Machine-learning estimates, not calculations

## alpha-Al₂O₃ (#167), C-for-Al substitution next to vanadium at an interstitial site
ML-predicted HSE06 results
E_bind (> 0 is attractive) for (C_Al–vanadiumᵢ)²⁺ from C_Al⁺ + vanadiumᵢ⁺: 2.26 eV